ThO2(110)/Cu(111) interface / ML-r2SCAN+rVV10 (remark: this method failed a lab check) / work of separation 0.9 J/m²
Tl(0001) on LiTaO3(11−20) (lithium niobate structure) / ML-r2SCAN+rVV10 (remark: this method failed a lab check) / work of separation 0.4 J/m²